Estimates, from a fitted model

For each compound: ML-estimated band gap [eV]; ML-estimated atomic volume [Å³/atom]
P4Pb9Se15: 1.22 27.2
Cu0.73Ca0.27O: 1.10 11.62
Rb2BaP4S2O18: 7.43 14.62
Fe2.5Ga0.5O4: 1.63 10.46
InAg1.6625Cu0.0875Bi5.75Te11: 0.25 32.4
LaS3Tb: 2.19 23.7
PdBr0.6F1.4: 2.16 17.03
VSrNaO4: 3.67 14.28
BAsS4: 2.67 21.7
Cs1.4Li0.6TlVCl6 [Fm-3m]: 2.35 28.2
GaZn2CaN3 [P63/mmc]: 2.15 12.36
Sb0.16As0.84Ag3S3: 2.03 21.3
ZnYbKS3: 2.47 23.6
BrNa2: 2.27 28.9
RbSi3HO7: 7.32 13.37
Ti0.99Bi0.01O2: 3.17 10.70
Rb2Sn0.9Pb0.1Br3Cl3: 2.94 31.8
Hf0.32Zn0.68N [Fm-3m]: 2.12 11.43
GdTaSr4O8: 4.68 15.32
Al2Ba2S2OF2: 2.81 19.16
Ga2Se1.9Te1.1: 1.95 28.3
OsAsSe: 0.99 17.49
Co0.75Mn0.25S2: 0.52 15.13
Na3Tb2MoClO7: 3.47 15.51